Approximate values: calculated results with some random noise added.

Here the segregation energy relative to the bulk for In for Si in plane 2 (site 1, with 4 Si as neighbours) at a contact of amorphous Ti0.50Si0.50 on Si, sample 12 is given by approximate r2SCAN (VASP, relaxed) as -0.94 eV.
Approximate HSE06 puts the partition energy E_part (in Al0.25Ga0.75As − in GaAs) for the Sb-on-As substitutional defect at the interface of Al0.25Ga0.75As on (001)-oriented GaAs (incorporated dose: 1.56x10^14 at/cm2) at about 0.0 eV.
Question: For Cd substituting for Ga or In at the In0.5Ga0.5P/GaAs(001) interface (incorporated dose: 0.78x10^14 at/cm2), what is the ΔE_seg (GaAs bulk → interface) in approximate r2SCAN? Answer: -0.1 eV.
Our approximate HSE06 estimate of the E_bind (positive = bound) for (Ga_Zr–Nb_Zr)^{1-} from Ga_Zr^{1-} + Nb_Zr^{0} for a defect pair of Ga substituting for Zr and Nb substituting for Zr in monoclinic ZrO2 is -0.2 eV.
